Machine-learning estimates for materials that may not exist (not calculations)

Ca2MoO5 (space group P212121, orthorhombic) was studied in ML-DFT (r2SCAN), where its average linear thermal expansion coefficient at room temperature equals 11.5 ×10⁻⁶ K⁻¹. CoGa on Ge(001) was studied in ML-DFT (r2SCAN), where its energy per unit interface area equals 0.86 J m-2.